Surrogate-model predictions for known or invented materials (not first-principles results).

crystal & symmetry & theory & remark & result \\
\hline
CdBi2PdO6 & R3 & ML-r2SCAN meta-GGA & - & ε$_{∞}$ 8.1 \\
Ta(110) on Si-ended La2SiO5(010) (X1 oxyorthosilicate structure) & - & ML-r²SCAN+rVV10 & this method failed a lab check & ideal work of separation (W$_{sep}$) 1.45 J/m2 \\